Estimated by a model fitted to DFT

According to ML-HSE, a fluorine–zinc defect pair (F$_{O}$–Zn$_{Sn}$) in alpha-SnO has an E$_{b}$ for neutral defects (isolated defects minus complex) of 0.66 eV.
At the ML-HSE level, a silver–aluminum defect pair (Ag$_{Si}$–Al$_{Si}$) in Si shows an E$_{b}$ for Ag$_{Si}^{1+}$ + Al$_{Si}^{1-}$ ⇌ (Ag$_{Si}$-Al$_{Si}$)$^{0}$ (isolated defects minus complex) of 1.21 eV.
At the ML-predicted HSE level, a bromine–fluorine defect pair (Br$_{O}$–F$_{i}$) in alpha-quartz GeO$_{2}$ (space group P3$_{1}$21) shows an E$_{b}$ for Fermi level at the host's own trapped hole's level (isolated defects minus complex) of -0.16 eV.
According to ML-predicted HSE, an aluminum–scandium defect pair (Al$_{Sn}$–Sc$_{Sn}$) in rutile SnO$_{2}$ has an E$_{b}$ for neutral defects (isolated defects minus complex) of 0.79 eV.
At the ML-estimated HSE level, a zinc–carbon defect pair (Zn$_{Ga}$–C$_{i}$) in GaAs shows an E$_{b}$ for E$_{F}$ at the CBM (isolated defects minus complex) of -0.01 eV.
According to ML-predicted HSE, a rhenium–lithium defect pair (Re$_{Si}$–Li$_{i}$) in α-quartz SiO$_{2}$ (space group P3$_{2}$21) has an E$_{b}$ for Re$_{Si}^{0}$ + Li$_{i}^{1+}$ ⇌ (Re$_{Si}$-Li$_{i}$)$^{1+}$ (isolated defects minus complex) of 0.32 eV.
According to ML-estimated HSE, Ca on Zr's site next to Hf on Zr's site in monoclinic ZrO2 (space group P21/c) has an E$_{b}$ for E$_{F}$ at midgap (isolated defects minus complex) of 0.02 eV.
According to ML-predicted HSE, a boron–fluorine defect pair (B$_{C}$–F$_{i}$) in 4H-SiC (space group P6$_{3}$mc) has an E$_{b}$ for B$_{C}^{1-}$ + F$_{i}^{1+}$ ⇌ (B$_{C}$-F$_{i}$)$^{0}$ (isolated defects minus complex) of 1.9 eV.
At the ML-predicted HSE level, a lanthanum–titanium defect pair (La$_{Al}$–Ti$_{Al}$) in AlN shows an E$_{b}$ for neutral defects (isolated defects minus complex) of 0.2 eV.
According to ML-HSE, potassium replacing titanium complexed with lithium replacing strontium in tetragonal TiSrO₃ (space group I4/mcm, no. 140) has an E$_{b}$ for neutral defects (isolated defects minus complex) of 1.86 eV.
According to ML-estimated HSE, a carbon–phosphorus defect pair (C$_{N}$–P$_{N}$) in cubic BN has an E$_{b}$ for neutral defects (isolated defects minus complex) of 0.43 eV.
According to surrogate HSE, a selenium–tantalum defect pair (Se$_{P}$–Ta$_{Ga}$) in GaP has an E$_{b}$ for neutral defects (isolated defects minus complex) of 0.83 eV.
According to estimated HSE, a copper–lithium defect pair (Cu$_{i}$–Li$_{i}$) in GaN has an E$_{b}$ for neutral defects (isolated defects minus complex) of 1.09 eV.
According to ML-estimated HSE, As on Si's site next to K on Si's site in zinc-blende SiGe (space group F-43m) (an ordered alloy) has an E$_{b}$ for As$_{Si}^{1+}$ + K$_{Si}^{0}$ ⇌ (As$_{Si}$-K$_{Si}$)$^{1+}$ (isolated defects minus complex) of 0.28 eV.
According to ML-estimated HSE, a strontium–chromium defect pair (Sr$_{Hf}$–Cr$_{i}$) in ordered Hf$_{0.5}$Zr$_{0.5}$O$_{2}$ (space group Pc) (ordered mixed crystal) has an E$_{b}$ for Sr$_{Hf}^{2-}$ + Cr$_{i}^{2-}$ ⇌ (Sr$_{Hf}$-Cr$_{i}$)$^{4-}$ (isolated defects minus complex) of -0.17 eV.
At the ML-HSE level, a copper–lithium defect pair (Cu$_{Zn}$–Li$_{Zn}$) in ZnSe shows an E$_{b}$ for Cu$_{Zn}^{1+}$ + Li$_{Zn}^{1-}$ ⇌ (Cu$_{Zn}$-Li$_{Zn}$)$^{0}$ (isolated defects minus complex) of 0.42 eV.